Rough figures, taken from calculations and perturbed at random

According to approximate DFT-HSE06, a native Si interstitial (Si_i) in diamond cubic silicon (Fd-3m, no. 227) has a (2+/0) level relative to the valence band maximum of 0.54 eV.

At the approximate DFT-HSE06 level, a Zn vacancy defect (VZn) in sphalerite zinc selenide shows a (−/2−) level relative to the valence band maximum of 0.93 eV.

According to approximate DFT-HSE06, Ta on W's site next to a vacancy of W in 2H-WS2 (P63/mmc) has a (−/2−) level relative to the valence band maximum of 0.51 eV.

According to approximate DFT-HSE06, a Ca dopant on an Al site paired with a La dopant on an Al site (CaAl–LaAl) in sapphire (alumina) has a (0/−) level relative to the valence band maximum of 1.84 eV.

According to approximate DFT-HSE06, a Zr dopant on a Hf site paired with a Hf vacancy defect (ZrHf–VHf) in polar orthorhombic hafnium oxide (Pca2_1, no. 29) (remark: Zr_Hf–v_Hf(0) has rearranged away from the named sites; the host may rearrange around Zr_Hf–v_Hf(0); the host may rearrange around Zr_Hf–v_Hf(-1); Zr_Hf–v_Hf can rearrange into a lower defect) has a (0/−) level relative to the valence band maximum of 1.23 eV.

At the approximate DFT-HSE06 level, a Sr dopant on a Hf site paired with a Ta dopant on a Hf site (SrHf–TaHf) in ordered Hf0.5Zr0.5O2 (Pc, no. 7) (chemically ordered alloy) shows a (2−/3−) level relative to the valence band maximum of 5.02 eV.

According to approximate DFT-HSE06, an As dopant on a N site paired with a P dopant on a N site (AsN–PN) in wurtzite gallium nitride has a (2+/+) level relative to the valence band maximum of 1.07 eV.

At the approximate DFT-HSE06 level, a C dopant on a Si site paired with F at an interstitial site (C_Si–F_i) in α-quartz silica (remark: C_Si–F_i(0) can rearrange into a lower defect; C_Si–F_i can rearrange into a lower defect) shows a (0/2−) level relative to the valence band maximum of 5.83 eV.

At the approximate DFT-HSE06 level, a Cl dopant on an O site paired with H at an interstitial site (Cl_O–H_i) in monoclinic zirconia (P2_1/c, no. 14) shows a (0/−) level relative to the valence band maximum of 4.53 eV.

According to approximate DFT-HSE06, a Si dopant on a La site paired with H at an interstitial site (Si_La–H_i) in A-type lanthanum oxide has a (2+/0) level relative to the valence band maximum of 3.2 eV.

At the approximate DFT-HSE06 level, a substitutional N atom paired with a substitutional O atom (NC–OC) in diamond (carbon) shows a (+/0) level relative to the valence band maximum of 2.21 eV.

According to approximate DFT-HSE06, a Ti dopant on a Mg site paired with an O vacancy defect (TiMg–VO) in periclase (magnesium oxide) (remark: Ti_Mg–v_O(+4) may not be converged) has a (4+/3+) level relative to the valence band maximum of 1.14 eV.

At the approximate DFT-HSE06 level, a F dopant on an O site paired with a Mg dopant on a Ti site (FO–MgTi) in rutile (titanium dioxide) (remark: sensitive to the host's soft mode; the host may rearrange around F_O–Mg_Ti(+1)) shows a (+/−) level relative to the valence band maximum of -0.33 eV.

At the approximate DFT-HSE06 level, a Ga dopant on an In site paired with an In vacancy defect (GaIn–VIn) in bixbyite indium oxide shows a (0/−) level relative to the valence band maximum of 2.31 eV.

According to approximate DFT-HSE06, a B dopant on a Ge site paired with a Si vacancy defect (BGe–VSi) in zinc-blende Si0.5Ge0.5 (chemically ordered alloy) (remark: at or just beyond a band edge in HSE06) has a (2−/3−) level relative to the valence band maximum of 1.15 eV.

At the approximate DFT-HSE06 level, an Al dopant on a Ge site paired with an Al dopant on a Ge site (AlGe–AlGe) in tetragonal germanium dioxide shows a (0/−) level relative to the valence band maximum of -0.88 eV.